potassium lithium silver oxide (K2LiAgO2) (P222, No. 16) / ML-r²SCAN / hole mass: 5.5 m_e
cubic CdF2 (111)/cubic Mg3NF3 (100) heterointerface / ML-r2SCAN+rVV10 with HSE06 band edges / valence offset (film less substrate): -2.86 eV
CGeMoTa (P63mc, No. 186) / ML-r²SCAN / plasma frequency: 5.14 eV
tetragonal Ba4As2O (001)/tetragonal PbClF (001) heterointerface / ML-r2SCAN+rVV10 with HSE06 band edges / valence offset (film less substrate): 3.70 eV